Within ML-HSE06, Si on Mg's site in Mg2Si2AsP3 [C2] (remark: further charges may be stable) is found to have a transition level ε(0/+1) measured from the VBM of 1.58 eV.

Within ML-r2SCAN with HSE06 band edges, a missing hydrogen atom in K₂ZnH₄ [Pnma] (remark: further charges may be stable) is found to have a transition level ε(0/+1) measured from the VBM of 3.08 eV.

Within ML-r2SCAN+rVV10 with HSE06 band edges, interstitial Sn in SnTe [Pnma] (remark: further charges may be stable) is found to have a transition level ε(0/+1) measured from the VBM of 0.42 eV.

Within ML-HSE06, dysprosium incorporated on the zinc sublattice in CdZnTe₂ [P-4m2] (remark: further charges may be stable; 4f levels left out) is found to have a transition level ε(0/+1) measured from the VBM of 1.80 eV.

Within ML-DD-RSH-CAM, F on S's site in Ag2HgGeTe2S2 [C2] (remark: further charges may be stable) is found to have a transition level ε(0/+1) measured from the VBM of 0.99 eV.

Hf on Te's site in InSiTe3 [C2/m] was studied in ML-r2SCAN+rVV10 with HSE06 band edges (remark: further charges may be stable), where its transition level ε(0/+1) measured from the VBM equals 0.64 eV.

Within ML-HSE06, F on O's site in YOF [Pnma] (remark: further charges may be stable) is found to have a transition level ε(0/+1) measured from the VBM of 6.20 eV.

Within ML-HSE06, a missing zinc atom in Zn₄Sn₄AsP₄N₃ [I2₁2₁2₁] (remark: further charges may be stable) is found to have a transition level ε(0/+1) measured from the VBM of 0.44 eV.

F on O's site in V2O3(SeO4)2 [C2/c] was studied in ML-r2SCAN with HSE06 band edges (remark: further charges may be stable), where its transition level ε(0/+1) measured from the VBM equals 2.29 eV.

Within ML-r2SCAN with HSE06 band edges, fluorine incorporated on the oxygen sublattice in Au₃ScO₆ [P-1] (remark: further charges may be stable) is found to have a transition level ε(0/+1) measured from the VBM of 1.38 eV.

Palladium incorporated on the erbium sublattice in ErCuO₂ [P6₃/mmc] was studied in ML-r2SCAN with HSE06 band edges (remark: further charges may be stable; 4f levels left out), where its transition level ε(0/+1) measured from the VBM equals 0.68 eV.

Within ML-r2SCAN+rVV10 with HSE06 band edges, strontium incorporated on the silver sublattice in GdAgS₂ [P4₁2₁2] (remark: further charges may be stable) is found to have a transition level ε(0/+1) measured from the VBM of 2.46 eV.

Gallium incorporated on the germanium sublattice in Mg₂GeSe₄ [Pnma] was studied in ML-DD-RSH-CAM (remark: further charges may be stable), where its transition level ε(0/+1) measured from the VBM equals 0.35 eV.

Si vacancy in Ag4BaSi2Se7 [Cc] was studied in ML-r2SCAN with HSE06 band edges (remark: further charges may be stable), where its transition level ε(0/+1) measured from the VBM equals 0.05 eV.

Within ML-r2SCAN with HSE06 band edges, a hydrogen interstitial in Ca₃Al₃NbSi₂O₁₄ [P321] (remark: further charges may be stable) is found to have a transition level ε(0/+1) measured from the VBM of 4.34 eV.

F on O's site in PbO [Pbcm] was studied in ML-r2SCAN+rVV10 with HSE06 band edges (remark: further charges may be stable), where its transition level ε(0/+1) measured from the VBM equals 2.94 eV.

Oxygen incorporated on the arsenic sublattice in GaAs [F-43m] was studied in ML-DD-RSH-CAM (remark: further charges may be stable), where its transition level ε(0/+1) measured from the VBM equals 0.83 eV.

Within ML-HSE06, Y on Ce's site in CeHf3O8 [P-1] (remark: further charges may be stable) is found to have a transition level ε(0/+1) measured from the VBM of 0.40 eV.

Si on Al's site in AlN [F-43m] was studied in ML-HSE06 (remark: further charges may be stable), where its transition level ε(0/+1) measured from the VBM equals 4.47 eV.

A hydrogen interstitial in Sr₂GaSbO₆ [I4/m] was studied in ML-HSE06 (remark: further charges may be stable), where its transition level ε(0/+1) measured from the VBM equals 3.23 eV.

Within ML-HSE06, arsenic incorporated on the germanium sublattice in Ga₂GeS₄ [Pnma] (remark: further charges may be stable) is found to have a transition level ε(0/+1) measured from the VBM of 1.34 eV.

A tungsten-on-tellurium antisite in In₂WO₄(TeO₃)₂ [P2₁/c] was studied in ML-r2SCAN+rVV10 with HSE06 band edges (remark: further charges may be stable), where its transition level ε(0/+1) measured from the VBM equals 3.23 eV.

Within ML-r2SCAN with HSE06 band edges, cerium incorporated on the calcium sublattice in Ca₂PtSnO₆ [P2₁/c] (remark: further charges may be stable) is found to have a transition level ε(0/+1) measured from the VBM of 2.42 eV.

Within ML-r2SCAN with HSE06 band edges, La on Ca's site in CaAgYS3 [P21/m] (remark: further charges may be stable) is found to have a transition level ε(0/+1) measured from the VBM of 1.76 eV.